According to ML-r²SCAN, crystalline W3Mo on amorphous ZrO2 with 2 O/nm² between them (remark: a learned potential made the glass) has a unrelaxed work of separation of 3.18 J/m².
According to ML-r²SCAN, a film of Ca₃Zr on SiO₂ (remark: a learned potential made the glass) has a unrelaxed work of separation of 3.17 J/m².
At the ML-r²SCAN level, a film of Re on HfSiO₄ (remark: a learned potential made the glass) shows a unrelaxed work of separation of 1.52 J/m².
At the ML-r²SCAN level, a film of TiSi₃ on SiO₂ (remark: a learned potential made the glass) shows a unrelaxed work of separation of 0.63 J/m².
According to ML-r²SCAN, a film of crystalline GeZn on HfSiO₄ (remark: a learned potential made the glass) has a unrelaxed work of separation of 0.53 J/m².
According to ML-r²SCAN, a film of Cd₃W on Al₂O₃ (remark: a learned potential made the glass) has a unrelaxed work of separation of 0.62 J/m².
According to ML-r²SCAN, a film of crystalline Hf₃NbC₄ on HfO₂, with 2 O/nm² at the interface (remark: a learned potential made the glass) has a unrelaxed work of separation of 3.49 J/m².
According to ML-r²SCAN, a film of GaBa on Al₂O₃ (remark: a learned potential made the glass) has a unrelaxed work of separation of 1.79 J/m².
At the ML-r²SCAN level, a film of AlSi₃ on HfSiO₄ (remark: a learned potential made the glass) shows a unrelaxed work of separation of 1.55 J/m².
At the ML-r²SCAN level, a film of MoSb on HfO₂ (remark: a learned potential made the glass) shows a unrelaxed work of separation of 0.33 J/m².
At the ML-r²SCAN level, a film of Pd₃Sc on HfO₂ (remark: a learned potential made the glass) shows a unrelaxed work of separation of 2.44 J/m².
According to ML-r²SCAN, a film of crystalline IrMo on ZrO₂, with 2 O/nm² at the interface (remark: a learned potential made the glass) has a unrelaxed work of separation of 3.13 J/m².
According to ML-r²SCAN, a film of W₃Ti on SiO₂ (remark: a learned potential made the glass) has a unrelaxed work of separation of 2.50 J/m².
According to ML-r²SCAN, a film of MoY on ZrO₂ (remark: a learned potential made the glass) has a unrelaxed work of separation of 3.97 J/m².
At the ML-r²SCAN level, a film of Zn₃Zr on Al₂O₃ (remark: a learned potential made the glass) shows a unrelaxed work of separation of 1.20 J/m².
At the ML-r²SCAN level, a film of Bi₃Sn on ZrO₂ (remark: a learned potential made the glass) shows a unrelaxed work of separation of 0.23 J/m².
According to ML-r²SCAN, a film of BaTa on HfO₂ (remark: a learned potential made the glass) has a unrelaxed work of separation of 2.33 J/m².
According to ML-r²SCAN, a film of Os₃Nb on SiO₂ (remark: a learned potential made the glass) has a unrelaxed work of separation of 1.43 J/m².
According to ML-r²SCAN, a film of crystalline WZr on HfO₂, with 4.5 O/nm² at the interface (remark: a learned potential made the glass) has a unrelaxed work of separation of 3.54 J/m².
According to ML-r²SCAN, a film of largely disordered AlLu on Al₂O₃, with 2 O/nm² at the interface (remark: a learned potential made the glass) has a unrelaxed work of separation of 3.55 J/m².
According to ML-r²SCAN, a film of InSr on HfO₂ (remark: a learned potential made the glass) has a unrelaxed work of separation of 2.15 J/m².
At the ML-r²SCAN level, Ru3Hf on amorphous HfO2 (remark: a learned potential made the glass) shows a unrelaxed work of separation of 2.91 J/m².
According to ML-r²SCAN, a film of AgCd on HfO₂, with 4.5 O/nm² at the interface (remark: a learned potential made the glass) has a unrelaxed work of separation of 3.12 J/m².
At the ML-r²SCAN level, a film of Sr₃La on Al₂O₃ (remark: a learned potential made the glass) shows a unrelaxed work of separation of 2.80 J/m².